| formula | method | specific mass [g cm⁻³] |
|---|---|---|
| GeSbSeS glass (atomic ratio Ge:Sb:Se:S = 10:20:53:17) | an ML model of a learned potential | 4.37 |
| Y–Ta–Si–Al–O glass (11.3 at.% Y, 9.9 at.% Ta, 9.2 at.% Si, 3.8 at.% Al and 65.8 at.% O) | an ML model of a learned potential | 5.09 |
| Si–La–Al–O glass (22.7 at.% Si, 9.9 at.% La, 2.8 at.% Al and 64.5 at.% O) | an ML model of a learned potential | 3.50 |
| amorphous Si52Mg36Ta12 oxide | an ML model of a learned potential | 3.30 |
| GeAsS glass (atomic ratio Ge:As:S = 11:13:76) | an ML model of a learned potential | 2.43 |
| amorphous Si72Al19Ti9 oxide | an ML model of a learned potential | 2.29 |
| SiAsTeSe glass (atomic ratio Si:As:Te:Se = 4:35:10:51) | an ML model of a learned potential | 4.28 |
| amorphous Si57Al23La20 oxide | an ML model of a learned potential | 3.23 |